At the ML-r2SCAN meta-GGA level, Be6Zn5Cd6Te5S12 (space group Cm, No. 8) (remark: without LO-TO splitting) shows a highest zone-center phonon of 572 cm-1.
At the ML-r2SCAN meta-GGA level, RuY (space group Fd-3m, No. 227) (remark: without LO-TO splitting) shows a highest zone-center phonon of 178 cm-1.
At the ML-r2SCAN0 level, LiBa4Bi3O12 (space group Im-3m, No. 229) (remark: without LO-TO splitting) shows a highest zone-center phonon of 681 cm-1.
At the ML-r2SCAN meta-GGA level, Y6Al2N (space group Fm-3m, No. 225) (remark: without LO-TO splitting) shows a highest zone-center phonon of 407 cm-1.
At the ML-r2SCAN+rVV10 level, Cs2CdGeSe4 (space group C2/c, No. 15) (remark: without LO-TO splitting) shows a highest zone-center phonon of 294 cm-1.
At the ML-r2SCAN meta-GGA level, Zr3SnO8 (space group P-1, No. 2) (remark: without LO-TO splitting) shows a highest zone-center phonon of 757 cm-1.
At the ML-r2SCAN+U level, NiSe2O5 (space group Pbcn) (remark: without LO-TO splitting) shows a highest zone-center phonon of 888 cm-1.
According to ML-r2SCAN meta-GGA, Hf2N (space group Pmma) (remark: without LO-TO splitting) has a highest zone-center phonon of 558 cm-1.
According to ML-r2SCAN meta-GGA, C13H14O3 (space group P-1, No. 2) (remark: without LO-TO splitting) has a highest zone-center phonon of 3161 cm-1.
At the ML-r2SCANh level, BeHgSn2P4 (space group I-4) (remark: without LO-TO splitting) shows a highest zone-center phonon of 509 cm-1.
At the ML-r2SCAN+rVV10 level, CaIn2Te4 (space group P4/nbm) (remark: without LO-TO splitting) shows a highest zone-center phonon of 206 cm-1.
According to ML-r2SCAN+U, CoSeO3·H2O (space group P2_1/c, No. 14) (remark: without LO-TO splitting) has a highest zone-center phonon of 3617 cm-1.
According to ML-r2SCAN meta-GGA, K4SrSi3O9 (space group Ama2, No. 40) (remark: without LO-TO splitting) has a highest zone-center phonon of 1058 cm-1.
According to ML-r2SCAN+U, CrCu6Ni3Mo4O24 (space group I-4m2) (remark: without LO-TO splitting) has a highest zone-center phonon of 967 cm-1.
At the ML-r2SCAN+U level, BiRh2F9 (space group I-43m, No. 217) (remark: without LO-TO splitting) shows a highest zone-center phonon of 606 cm-1.
According to ML-r2SCAN+rVV10, C8H9F8N4NiSb (space group P4/nmm, No. 129) (remark: without LO-TO splitting) has a highest zone-center phonon of 3423 cm-1.